## Nb3Fe (space group Pnma), (100) surface
ML-DFT (r2SCAN) results
work function φ: 3.82 eV

## monoclinic Ag2In2SeS3 (space group No. 5)
ML-hybrid DFT (HSE06) results
ion-clamped dielectric constant: 6.18